Output of a DFT surrogate (not simulated directly):

Calculations on Y5Tc2O12 (C2) with ML-PBEsol+U yield a largest longitudinal d of 2.9 pC/N. Calculations on ZnInAsTeSe3 (P1) with ML-r2SCAN+rVV10 and r2SCAN yield a largest longitudinal d of 15.1 pC/N.